Surrogate-model predictions

estimated r2SCAN predicts that Mg hopping via vacancies in SiC (space group F-43m) (3C, on C's site, paired with a vacancy of C, charge -4) has a migration energy of 4.7 eV.